Surrogate-model predictions

{"formula": "cubic SrTe(100)/tetragonal Ca4Sb2O(001) junction", "xc": "surrogate r2SCAN+rVV10", "work of separation [J m⁻²]": 0.9}
{"formula": "cubic V3Ge(110)/cubic LiBr(110) junction", "xc": "surrogate r2SCAN+rVV10", "remark": "this method failed a lab check: work of separation", "work of separation [J m⁻²]": 0.91}
{"formula": "α-Al(111)/NaCl-type NaH(100) junction", "xc": "surrogate r2SCAN+rVV10", "remark": "this method failed a lab check: work of separation", "work of separation [J m⁻²]": 0.45}
{"formula": "monoclinic ZrTe3(10-1)/α-W(110) junction", "xc": "surrogate r2SCAN+rVV10", "work of separation [J m⁻²]": 2.4}
{"formula": "tetragonal Fe2B(001)/pyrochlore Ca2Ta2O7(100) junction", "xc": "surrogate r2SCAN+rVV10", "remark": "this method failed a lab check: work of separation", "work of separation [J m⁻²]": 1.12}
{"formula": "Fe(110)/zircon-type ScPO4(100)", "xc": "surrogate r2SCAN+rVV10", "remark": "this method failed a lab check: a work of adhesion's change between two substrates", "work of separation [J m⁻²]": 0.99}
{"formula": "I4/mcm CuAl2(110) on F-43m TaRuSb(110)", "xc": "surrogate r2SCAN+rVV10", "remark": "this method failed a lab check: work of separation", "work of separation [J m⁻²]": 2.79}
{"formula": "V(110)/α-MoB-type WB(112)", "xc": "surrogate r2SCAN+rVV10", "remark": "this method has passed no lab check, and failed one on pairs that react", "work of separation [J m⁻²]": 5.48}
{"formula": "α-Ta(100)/marcasite-type NiSb2(101) junction", "xc": "surrogate r2SCAN+rVV10", "work of separation [J m⁻²]": 2.95}
{"formula": "bcc Li(111)/cubic BaF2(110) junction", "xc": "surrogate r2SCAN+rVV10", "remark": "this method failed a lab check: work of separation", "work of separation [J m⁻²]": 0.81}
{"formula": "Pu2C3-type Y2C3(110)/tetragonal LaCuOS(102) junction", "xc": "surrogate r2SCAN+rVV10", "remark": "this method failed a lab check: work of separation", "work of separation [J m⁻²]": 1.51}
{"formula": "P21/c Pt5Se4(001) on Cmcm Zr3AlN(010)", "xc": "surrogate r2SCAN+rVV10", "work of separation [J m⁻²]": 3.52}
{"formula": "I-43m Pd16S7(110) on Fm-3m Au(110)", "xc": "surrogate r2SCAN+rVV10", "work of separation [J m⁻²]": 2.38}
{"formula": "hexagonal HfB2(0001)/trigonal ZrTe2(0001) junction", "xc": "surrogate r2SCAN+rVV10", "work of separation [J m⁻²]": 1.97}
{"formula": "cubic Ba3SnO(110)/zinc-blende BeTe(110) junction", "xc": "surrogate r2SCAN+rVV10", "remark": "this method failed a lab check: work of separation", "work of separation [J m⁻²]": 0.63}
{"formula": "Pm-3m ScAl3(110) on I4/mmm Pt2Si(112)", "xc": "surrogate r2SCAN+rVV10", "work of separation [J m⁻²]": 3.4}
{"formula": "bcc Nb(110)/orthorhombic LaGaO3(100) junction", "xc": "surrogate r2SCAN+rVV10", "remark": "this method failed a lab check: work of separation", "work of separation [J m⁻²]": 2.8}
{"formula": "orthorhombic Hf3AlN(010)/tetragonal Ta4N5(100) junction", "xc": "surrogate r2SCAN+rVV10", "work of separation [J m⁻²]": 3.78}
{"formula": "monoclinic TaSb2(10-1)/fcc Cu(100) junction", "xc": "surrogate r2SCAN+rVV10", "work of separation [J m⁻²]": 1.74}
{"formula": "Ni(111)/rock salt-type CaO(001)", "xc": "surrogate r2SCAN+rVV10", "remark": "this method failed a lab check: a work of adhesion's change between two substrates", "work of separation [J m⁻²]": 1.07}
{"formula": "hexagonal Tc(0001)/rhombohedral La4Ti3O12(01-12) junction", "xc": "surrogate r2SCAN+rVV10", "remark": "this method failed a lab check: work of separation", "work of separation [J m⁻²]": 1.36}
{"formula": "hexagonal Nb3Te4(10-10)/rhombohedral Pd20Te7(11-20) junction", "xc": "surrogate r2SCAN+rVV10", "work of separation [J m⁻²]": 1.42}
{"formula": "fcc Au(111)/orthorhombic BaI2(001) junction", "xc": "surrogate r2SCAN+rVV10", "remark": "this method failed a lab check: work of separation", "work of separation [J m⁻²]": 0.54}
{"formula": "trigonal TiS2(0001)/orthorhombic Mg2SiO4(100) junction", "xc": "surrogate r2SCAN+rVV10", "work of separation [J m⁻²]": 0.52}